About these data: all values are estimated by a machine-learned model of the named method and are neither calculated nor measured. Some random noise has been added.

The entry for the nearest-neighbour pair of the Sr_Al substitutional defect and a single C atom replacing O in θ-Al2O3 records the estimated HSE06 neutral binding energy (referenced to the two isolated neutral defects, positive if pairing is favoured) as about 0.91 eV.
Estimated HSE06 puts the defect-pair binding energy for the first-neighbour pair formed by interstitial Ag and the Ni_i defect in La2O3 (remark: all defects neutral) at 0.7 eV.
Entry for an extra Pt atom between lattice sites immediately neighbouring the Si_Ce substitutional defect in fluorite CeO2 (remark: all defects neutral): estimated HSE06 pair binding energy = about 3.9 eV.
The estimated HSE06 functional places the neutral complex binding energy for As at a site normally held by P paired with a single Te atom replacing P at nearest-neighbour distance in zinc-blende GaP at about 0.8 eV.
Estimated HSE06 predicts the binding energy (energy released when two neutral defects form a neutral pair) for substitutional P on the S site in the first coordination shell of In on the Mo sublattice in monolayer MoS2 to be 0.9 eV.
Checked the estimated HSE06 neutral binding energy (referenced to the two isolated neutral defects, positive if pairing is favoured) for the Zn_i defect with a single Zr interstitial as its nearest neighbour in 3C-SiC and got about 1.9 eV.
The pair binding energy (energy of the isolated neutral defects minus that of the neutral pair) obtained with estimated HSE06 for Sc2O3 (Ia-3) with Cr on the Sc sublattice sitting right next to interstitial N is about 2.14 eV.
Checked the estimated HSE06 binding energy (energy released when two neutral defects form a neutral pair) for zircon, ZrSiO4 containing a single O interstitial and the Fe-on-Si substitution as nearest neighbours and got about 1.0 eV.
Note that the estimated HSE06 pairwise binding energy for substitutional Ti on the Mo site next to the O interstitial in bulk 2H-MoS2 (remark: all defects neutral) is about 0.6 eV.
